bilayer SnI4O12
functional: ML-r²SCAN+rVV10
remark: this method failed a lab check
work of separation: 0.732 J/m²